Q: What does ML-HSE give for Lu_Ba in Ba5Se4S in #71 (remark: further charges may be stable)?
A: The (1+/0) CTL above the VBM is 2.86 eV.

Q: What does ML-r²SCAN give for Mg6TeO8 in #225?
A: The hole effective mass is 1.92 m₀.

Q: What does ML-r²SCAN+rVV10 give for amorphous Si61C15N24 at 2.510 g/cm³ (remark: a learned potential made the glass)?
A: The formation energy relative to the pure elements is -0.23 eV per atom.

Task: estimate the ML-r²SCAN+rVV10 with HSE06 band edges result for a film of Cd(0001) on X1 oxyorthosilicate-structured La2SiO5(100).
Answer: ΦBn 2.55 eV